Estimated by a model fitted to DFT

Within ML-estimated HSE06, a complex of cadmium replacing a hafnium atom and the hafnium vacancy in monoclinic HfO2 is found to have a binding energy evaluated at the host's own trapped hole's level of 0.2 eV.

Boron at a silicon site next to substitutional antimony on the silicon sublattice in 4H-SiC [P63mc] was studied in surrogate HSE06, where its binding energy for E_F pinned at the conduction band's bottom equals 0.62 eV.

Within ML-estimated HSE06, the nearest-neighbour configuration of C occupying one O site and one Ta atom in place of a host Al atom in θ-Al2O3 [C2/m] (remark: shallow levels aren't counted) is found to have a location of ε(+1/0) above the valence band edge of 3.52 eV.